Machine-learning estimates, not calculations

## Ta₂Se (001)/LuIr₂ (100) interface
ML-r²SCAN+rVV10 results
work of separation: 1.64 J/m²

## Nb₄N₅ (001)/In (110) interface
ML-r²SCAN+rVV10 results
work of separation: 0.99 J/m²

## CuAu (110)/V₂O₅ (001) interface
ML-r²SCAN+rVV10 results
remark: this method failed a lab check: work of separation
work of separation: 0.89 J/m²

## Co(0001) on RhSi(110) (FeSi structure)
ML-r²SCAN+rVV10 results
remark: this method has passed no lab check, and failed one on pairs that react
work of separation: 3.38 J/m²

## Sn(100) on NbB(111) (CrB structure)
ML-r²SCAN+rVV10 results
remark: this method has passed no lab check, and failed one on pairs that react
work of separation: 2.38 J/m²

## LaZn (110)/cubic TaN (100) interface
ML-r²SCAN+rVV10 results
work of separation: 2.13 J/m²

## LaZn (100)/Pd₇Se₄ (010) interface
ML-r²SCAN+rVV10 results
work of separation: 3.39 J/m²

## Zr₅Ge₃ (101̄0)/MoSi₂ (001) interface
ML-r²SCAN+rVV10 results
work of separation: 3.91 J/m²

## CaTe (100)/Pb₃O₄ (110) interface
ML-r²SCAN+rVV10 results
work of separation: 0.5 J/m²

## Pm-3m TbZn(100) on P21/m HfS3(001)
ML-r²SCAN+rVV10 results
remark: this method failed a lab check: work of separation
work of separation: 2.98 J/m²

## NiSi (001)/Cr₃C (011) interface
ML-r²SCAN+rVV10 results
work of separation: 4.18 J/m²

## Cu (111)/Li (100) interface
ML-r²SCAN+rVV10 results
work of separation: 1.97 J/m²

## Mo (110)/NiAl (111) interface
ML-r²SCAN+rVV10 results
work of separation: 4.28 J/m²

## Ir₃Si₄ (100)/NbIr (100) interface
ML-r²SCAN+rVV10 results
work of separation: 5.09 J/m²

## Nb₃Pt (110)/HfSe₃ (001) interface
ML-r²SCAN+rVV10 results
remark: this method failed a lab check: work of separation
work of separation: 2.58 J/m²

## LuRh₂ (110)/Mn₃Ga (001) interface
ML-r²SCAN+rVV10 results
work of separation: 3.86 J/m²

## Fd-3m ZrMo2(111) on Pm-3m TmIn3(100)
ML-r²SCAN+rVV10 results
work of separation: 3.5 J/m²

## NiO (100)/rhombohedral GeTe (112̄0) interface
ML-r²SCAN+rVV10 results
work of separation: 0.82 J/m²

## Hf₃AlN (010)/BAsO₄ (100) interface
ML-r²SCAN+rVV10 results
remark: this method failed a lab check: work of separation
work of separation: 3.97 J/m²

## Fm-3m ScSb(100) on R-3m B13C2(0001)
ML-r²SCAN+rVV10 results
work of separation: 1.91 J/m²

## LuS (100)/CaGe₂O₅ (010) interface
ML-r²SCAN+rVV10 results
remark: this method failed a lab check: work of separation
work of separation: 1.22 J/m²

## Pm-3m HfIr3(110) on Fm-3m NiSi2(110)
ML-r²SCAN+rVV10 results
work of separation: 4.97 J/m²

## LaMg₃ (111)/SrMg₂Sb₂ (0001) interface
ML-r²SCAN+rVV10 results
remark: this method failed a lab check: work of separation
work of separation: 1.24 J/m²

## TiB₂ (101̄2)/Cr (100) interface
ML-r²SCAN+rVV10 results
work of separation: 5.02 J/m²

## Hf₂Si (001)/SnTe (110) interface
ML-r²SCAN+rVV10 results
remark: this method failed a lab check: work of separation
work of separation: 2.28 J/m²

## ZrW₂ (111)/TmIn₃ (100) interface
ML-r²SCAN+rVV10 results
work of separation: 3.68 J/m²

## TiB (001)/BaO (100) interface
ML-r²SCAN+rVV10 results
remark: this method failed a lab check: work of separation
work of separation: 1.54 J/m²

## TiW (110) [bcc (110)]/TiC (100) interface
ML-r²SCAN+rVV10 results
work of separation: 4.34 J/m²

## Ti₆O (101̄0)/TbHg (111) interface
ML-r²SCAN+rVV10 results
work of separation: 3.37 J/m²

## YbIn (111)/Nb₂AlC (0001) interface
ML-r²SCAN+rVV10 results
work of separation: 3.03 J/m²

## NiAl(110) on MgAl2O4(001) (spinel structure)
ML-r²SCAN+rVV10 results
remark: this method failed a lab check: a work of adhesion's change between two substrates
work of separation: 0.62 J/m²

## TbMg (110)/hexagonal NbN (101̄0) interface
ML-r²SCAN+rVV10 results
work of separation: 2.94 J/m²